Estimates, from a fitted model

For each compound: ML-estimated thermal conductivity [W/(m K)]; ML-estimated Young's modulus [GPa]
Ba6Fe25O27 = 2.38 130
Ag10SbS4I3Cl2 = 0.165 24
V6CoSe2 = 6.7 190
Ba2Ga4Si2GeO14 = 2.11 130
O2PrRb = 2.57 110
CaNaAs = 2.60 64
H6PdC4S6 = 2.67 15
Ga2CS0.6Se0.4 = 9.3 160